Machine-learning estimates for possibly hypothetical materials (not first-principles results)

We ran ML-r2SCAN+rVV10 on amorphous Si16Ge13Se55S16 (remark: a learned potential made the glass) and found that its mean bond length is 2.296 Å. We ran ML-r2SCAN+rVV10 on amorphous 54SnO₂·31ZnO·14.9In₂O₃ (remark: a learned potential made the glass) and found that its mean bond length is 2.078 Å.